# Output of a DFT surrogate for real and hypothetical materials (not simulated directly)

According to ML-r2SCAN+U, monoclinic Ca1 Ga2 Mo1 O6 (space group No. 15) has a formation energy of -2.38 eV per atom.
According to ML-r2SCAN+U, cubic Cu3 Fe2 Mn2 O12 Pr1 (space group No. 204) has a formation energy of -1.71 eV per atom.